Estimated by a model fitted to DFT

[ML-r²SCAN+rVV10] Fdd2 Y3Ge5(001) on I4/mmm Rb2HgO2(001) (remark: this method failed a lab check: work of separation): ideal work of separation = 0.33 J m⁻²
[ML-r²SCAN+rVV10] I4/mmm WSi2(001) on P63/mmc Hf(0001): ideal work of separation = 4.48 J m⁻²
[ML-r²SCAN+rVV10] film of cubic TaN(100) on Tm(10-11): ideal work of separation = 3.04 J m⁻²
[ML-r²SCAN+rVV10] film of As2Te3(100) on GdGaO3(100): ideal work of separation = 0.27 J m⁻²
[ML-r²SCAN+rVV10] film of YB4(110) on ThRh3(100): ideal work of separation = 4.8 J m⁻²
[ML-r²SCAN+rVV10] film of LiPd(0001) on MoSe2(0001) (remark: this method failed a lab check: work of separation): ideal work of separation = 1.4 J m⁻²
[ML-r²SCAN+rVV10] film of Y2BiO2(001) on InAs(100) (remark: this method failed a lab check: work of separation): ideal work of separation = 2.14 J m⁻²
[ML-r²SCAN+rVV10] film of Y3TaO7(110) on Ge2Sb2Te5(0001): ideal work of separation = 0.38 J m⁻²
[ML-r²SCAN+rVV10] film of ScNbO4(010) on tetragonal HfO2(001): ideal work of separation = 2.75 J m⁻²
[ML-r²SCAN+rVV10] film of NdPt2(110) on ZnO(11-20) (remark: this method failed a lab check: work of separation): ideal work of separation = 2.28 J m⁻²
[ML-r²SCAN+rVV10] film of Mo3Ga(110) on NbGa3(101): ideal work of separation = 4.54 J m⁻²
[ML-r²SCAN+rVV10] CuZn(110) on a Li2O(111) substrate (remark: this method failed a lab check: a work of adhesion's change between two substrates): ideal work of separation = 0.7 J m⁻²
[ML-r²SCAN+rVV10] film of NbAs2(20-1) on GaAs(110) (remark: this method failed a lab check: work of separation): ideal work of separation = 0.98 J m⁻²
[ML-r²SCAN+rVV10] film of SrGa4(112) on RbF(100) (remark: this method failed a lab check: work of separation): ideal work of separation = 0.42 J m⁻²
[ML-r²SCAN+rVV10] film of TiSi2(021) (Cmcm) on Pb(100): ideal work of separation = 1.27 J m⁻²
[ML-r²SCAN+rVV10] film of ZrSi(001) on Bi2TeO6(110) (remark: this method failed a lab check: work of separation): ideal work of separation = 2.84 J m⁻²